Machine-learning estimates, not calculations

crystal & method & remark & result \\
\hline
monoclinic Ga$_{2}$O$_{3}$(100)/tetragonal MgSiAs$_{2}$(101) & estimated r2SCAN+rVV10 & - & work of interfacial separation 0.7 J/m^2 \\
Cu3Au(111) on LiF(110) (rock salt structure) & estimated r2SCAN+rVV10 & this method failed a lab check: a work of adhesion's change between two substrates & work of separation (WoS) 0.5 J/m^2 \\
Cu3TaSe4(100) (P-43m)/LiCoO2(10-14) (R-3m) stack & estimated r2SCAN+rVV10 & - & work of interfacial separation 0.8 J/m^2 \\
cubic Mo$_{3}$Ge(100)/face-centered cubic Pt(110) & estimated r2SCAN+rVV10 & - & work of interfacial separation 5.4 J/m^2 \\
Ni(111)/orthorhombic perovskite-structured SrSnO$_{3}$(001) interface & estimated r2SCAN+rVV10 & this method failed a lab check: a work of adhesion's change between two substrates & work of separation (WoS) 1.9 J/m^2 \\
cubic Cs$_{2}$TeCl$_{6}$(100)/trigonal Rb$_{2}$PtC$_{2}$(10$\bar{1}$0) & estimated r2SCAN+rVV10 & - & work of interfacial separation 0.3 J/m^2 \\
hexagonal Zn(0001)/tetragonal Cu$_{2}$ZnGeSe$_{4}$(101) & estimated r2SCAN+rVV10 & this method failed a lab check: work of separation & work of interfacial separation 1 J/m^2 \\
cubic NiAl(110)/bct In(101) & estimated r2SCAN+rVV10 & - & work of interfacial separation 1.8 J/m^2 \\